Output of a DFT surrogate for possibly hypothetical materials (not calculations)

| Compound | Functional | Remark | Ec(second layer) - Ec(first layer) [eV] |
|---|---|---|---|
| Ge/Zn0.625Cd0.375S0.375Se0.625 on GaAs(001) | ML-HSE06 + SOC | this method failed a lab check | -0.2 |
| interface of Si1−xGex (x = 0.6875) with AlP1−xSbx (x = 0.4375), coherently strained to (001)-oriented Si0.75Ge0.25 | ML-HSE06 + SOC | this method failed a lab check | -0.2 |
| Al0.5625Ga0.4375As0.625P0.0625Sb0.3125/Hg0.125Mg0.875S0.125Se0.875 on Hg0.4375Cd0.5625S(110) | ML-HSE06 + SOC | this method failed a lab check | -0.3 |
| Cd0.25Mg0.75Se/In0.25Al0.75As0.5625Sb0.4375 on Hg0.25Mg0.75Se(001) | ML-HSE06 + SOC | this method failed a lab check | 0.4 |
| In0.75Ga0.25P/In0.375Ga0.625As0.0625P0.9375 on In0.875Al0.125P(110) | ML-HSE06 + SOC | this method failed a lab check | 0.0 |
| interface of Al0.3125Ga0.6875As0.9375Sb0.0625 with gallium antimonide, coherently strained to (001)-oriented InAs | ML-HSE06 + SOC | this method failed a lab check | 0.5 |
| In0.375Al0.625As0.4375Sb0.5625/AlAs0.3125P0.1875Sb0.5 on InAs(110) | ML-HSE06 + SOC | this method failed a lab check | 0.0 |
| interface of indium arsenide with InxAl1−xSb (x = 0.125), coherently strained to (001)-oriented In0.6875Ga0.3125As | ML-HSE06 + SOC | this method failed a lab check | 1.1 |
| InAs0.6875P0.3125/In0.3125Al0.375Ga0.3125As on InP(001) | ML-HSE06 + SOC | this method failed a lab check | 0.4 |
| GaAs0.0625P0.9375/In0.5Ga0.5P on GaAs(001) | ML-HSE06 + SOC | this method failed a lab check | 0.1 |
| interface of Si1−xGex (x = 0.59375) with germanium, coherently strained to (001)-oriented Si0.21875Ge0.78125 | ML-HSE06 + SOC | this method failed a lab check | 0.2 |
| interface of zinc telluride with MgSe1−xTex (x = 0.1875), coherently strained to (001)-oriented ZnTe | ML-HSE06 + SOC | this method failed a lab check | -0.3 |
| interface of Hg0.5Zn0.5S0.3125Te0.6875 with GaAs1−xSbx (x = 0.5), coherently strained to (001)-oriented ZnTe | ML-HSE06 + SOC | this method failed a lab check | 0.2 |
| Si0.125Ge0.875/In0.125Ga0.875As0.875P0.125 on Si(001) | ML-HSE06 + SOC | this method failed a lab check | 0.0 |
| ZnTe/Hg0.1875Zn0.8125Te on GaSb(110) | ML-HSE06 + SOC | this method failed a lab check | -0.3 |
| interface of In0.125Al0.6875Ga0.1875As with Al0.25Ga0.75As0.625Sb0.375, coherently strained to (001)-oriented Si0.75Ge0.25 | ML-HSE06 + SOC | this method failed a lab check | 0.1 |
| interface of InxGa1−xAs (x = 0.3125) with AlAs1−xSbx (x = 0.6875), coherently strained to (001)-oriented InP | ML-HSE06 + SOC | this method failed a lab check | 0.8 |
| In0.1875Al0.0625Ga0.75As/Zn0.3125Cd0.6875Se0.875Te0.125 on InP(001) | ML-HSE06 + SOC | this method failed a lab check | 0.0 |
| interface of InxGa1−xAs (x = 0.875) with InAs1−xPx (x = 0.5625), coherently strained to (001)-oriented In0.75Al0.25As | ML-HSE06 + SOC | this method failed a lab check | 0.3 |
| interface of zinc selenide with AlxGa1−xP (x = 0.875), coherently strained to (001)-oriented GaP | ML-HSE06 + SOC | this method failed a lab check | -0.3 |
| interface of Si1−xGex (x = 0.9375) with Si1−xGex (x = 0.125), coherently strained to (001)-oriented Si0.75Ge0.25 | ML-HSE06 + SOC | this method failed a lab check | -0.4 |
| InP/Zn0.125Cd0.875S on Hg0.6875Zn0.3125Se(001) | ML-HSE06 + SOC | this method failed a lab check | -0.1 |
| interface of In0.75Ga0.25As0.5Sb0.5 with InxGa1−xSb (x = 0.125), coherently strained to (001)-oriented InAs0.625Sb0.375 | ML-HSE06 + SOC | this method failed a lab check | 0.4 |
| interface of gallium nitride with CdxZn1−xO (x = 0.1875), coherently strained to (10−10)-oriented GaN | ML-HSE06 + SOC | this method failed a lab check | -0.8 |
| Si0.78125Ge0.21875/Si0.875Ge0.125 on Si(110) | ML-HSE06 + SOC | this method failed a lab check | 0.0 |
| interface of InxGa1−xAs (x = 0.4375) with In0.625Al0.375As0.1875P0.8125, coherently strained to (001)-oriented InAs | ML-HSE06 + SOC | this method failed a lab check | 0.7 |
| interface of InxGa1−xAs (x = 0.5) with Zn0.25Cd0.125Mg0.625Se, coherently strained to (001)-oriented GaSb | ML-HSE06 + SOC | this method failed a lab check | 0.9 |
| interface of In0.5Al0.1875Ga0.3125As with Zn0.1875Cd0.8125S0.4375Te0.5625, coherently strained to (001)-oriented GaSb | ML-HSE06 + SOC | this method failed a lab check | 0.4 |
| Al0.0625Ga0.9375As/In0.1875Al0.75Ga0.0625As0.625Sb0.375 on InP(001) | ML-HSE06 + SOC | this method failed a lab check | 0.7 |
| AlAs0.9375Sb0.0625/ZnS0.375Se0.3125Te0.3125 on GaAs(110) | ML-HSE06 + SOC | this method failed a lab check | 0.0 |
| interface of AlxGa1−xAs (x = 0.625) with Zn0.5Mg0.5S0.875Se0.125, coherently strained to (110)-oriented Ge | ML-HSE06 + SOC | this method failed a lab check | -0.2 |
| interface of InxAl1−xAs (x = 0.1875) with AlxGa1−xAs (x = 0.4375), coherently strained to (001)-oriented GaAs | ML-HSE06 + SOC | this method failed a lab check | 0.2 |